Estimated by a model fitted to DFT

We ran ML-predicted HSE06 on Te substituting for Si paired with a missing C atom in 4H-SiC (space group P63mc) and found that its binding energy with pair and constituents neutral is 4.19 eV.
We ran surrogate HSE06 on the nearest-neighbour configuration of B occupying one Ga site and the Cu interstitial in α-GaN (remark: shallow levels aren't counted) and found that its location of ε(+1/-1) above the valence band edge is 2.97 eV.
When F on C's site next to Mg on C's site in diamond (C) is calculated with ML-estimated HSE06 (remark: shallow levels aren't counted), the +2/+1 level, VBM-referenced is 0.47 eV.
We ran ML-HSE06 on the first-neighbour pair formed by an interstitial H atom and the B_Hf substitutional defect in monoclinic HfO2 (remark: shallow levels aren't counted) and found that its transition level above valence band (+1/0) is 0.64 eV.
When substitutional Te on the Ge site paired with Te at a site normally held by Ge at nearest-neighbour distance in diamond-cubic Ge (space group Fd-3m) is calculated with estimated HSE06, the binding energy with pair and constituents neutral is -0.13 eV.
We ran surrogate r2SCAN on W in interstitial configuration [+1] in zinc-blende InP and found that its migration barrier is 1.06 eV.
When the 1NN complex of the Ta-on-Al substitution with Na substituting for Al in rhombohedral LaAlO3 (space group R-3c) is calculated with estimated HSE06, the binding energy (positive if they attract) (between neutral defects) is 8.27 eV.
When Cl on O's site next to interstitial Fe in wurtzite ZnO is calculated with surrogate HSE06, the binding energy of the neutral pair is -0.14 eV.
When the P_Al-O_i pair in α-Al2O3 (space group R-3c) is calculated with estimated HSE06 (remark: shallow levels aren't counted), the transition level above valence band (-4/-6) is 7.8 eV.
When substitutional Cu on the Hf site and N occupying one O site side by side in Hf0.5Zr0.5O2 in hafnia's polar orthorhombic form, with Hf and Zr in alternate (001) planes is calculated with surrogate HSE06 (remark: shallow levels aren't counted), the ε(+1/0) − E_V is 2.19 eV.
When Nb on the Ga site beside substitutional Cl on the O sublattice in monoclinic Ga2O3 is calculated with ML-estimated HSE06 (remark: shallow levels aren't counted), the transition level above valence band (+3/+2) is 2.39 eV.
When I substituting for O next to a F_i interstitial in bixbyite In2O3 is calculated with ML-HSE06, the equilibrium binding energy at the host's own trapped hole's level is 0.85 eV.
We ran ML-predicted HSE06 on the Mg_Ge substitutional defect as a nearest neighbour of Se at a site normally held by Ge in SiGe, ordered as zinc blende (the real alloy is random) and found that its binding energy (positive if they attract) (between neutral defects) is 2.43 eV.
When Y substituting for La with one Li atom in an interstitial position as its nearest neighbour in hexagonal La2O3 (space group P-3m1) is calculated with estimated HSE06, the charge-conserving binding energy for Y_La(0) + Li_i(0) → Y_La–Li_i(0) is 0.21 eV.
When mobile interstitial Ge with charge 0 in Y3Al5O12 (garnet) is calculated with ML-HSE06, the long-range migration barrier is 0.59 eV.
When the Zr_Zn-K_i complex in zinc-blende ZnSe is calculated with ML-HSE06, the binding energy for E_F pinned at the valence band's top is -0.68 eV.